Machine-learning estimates for known or invented materials (not simulated directly).

Compound; Space group; Case; Method; Ionization energy [eV]
cubic RhAsPo(210) slab; P213; from the bulk band edges; ML-r²SCAN; 4.74
orthorhombic Ba12GeO17(001) slab; Cmmm; from the bulk band edges; ML-HSE; 3.08